Within ML-r2SCAN, BaSr3Cu2Ag14 in P-4m2 is found to have a colour CIELAB (L*) of 87.2.
CoSc7 in Fm-3m was studied in ML-r2SCAN, where its colour CIELAB (L*) equals 75.6.
Within ML-r2SCAN, Sm2In3Ge4 in P4/nmm is found to have a colour CIELAB (L*) of 83.7.
Within ML-r2SCAN, Ni2Ru2Pt in P21/m is found to have a colour CIELAB (L*) of 88.7.